These calculated values have been blurred a little, so none is exact.

The approximate r²SCAN (VASP, unrelaxed, k points: 4, spin orbit: False) data give the segregation energy ΔE_seg vs. bulk for the Sn dopant occupying Si site 2 in plane 1 of an amorphous Hf0.50Si0.50 contact to Si (3 Hf and 3 Si nearest neighbors, sample 3) as 0.3 eV.
Going by approximate r²SCAN with HSE06 band edges, the electron Schottky barrier for PdSn3 on β-Ga2O3(100) (remark: this method failed its lab check) should be 0.34 eV.
Property: ε(+4/+2) − E_v; system: a defect pair of N substituting for O and a vacancy on the Al sublattice in rhombohedral LaAlO3 (remark: the host may rearrange around N_O–v_Al(+4)); approximate PBE0 value: 1.83 eV.
Property: E(impurity in Ge) − E(impurity in Si); system: N incorporated on Ge or Si sites at the boundary between the Ge layer and the underlying Si(111) (1.95×10¹⁴ per cm²) (remark: another sort of site lies lower); approximate r2SCAN meta-GGA value: 0.4 eV.
